At the ML-r2SCAN level, PtSn2S6 (C2/m) shows an optical dielectric constant calculated with r2SCAN of 8.2.